Surrogate-model predictions

Calculations on Fm-3m NiSi2(111) on Pm-3m RuAl(111) with surrogate r2SCAN+rVV10 yield a work of separation per unit area of 5.29 J m⁻².
With surrogate r2SCAN+rVV10, we obtain for MgTe(10-10)/tetragonal HfO2(001) a work of separation per unit area of 0.69 J m⁻².